- Gd₂Zn₂O₅ (gadolinium zinc oxide) [C2/c, #15], neutral oxygen-site vacancy (V_{O}), O-rich: ML-r2SCAN+U formation energy E_f 4.62 eV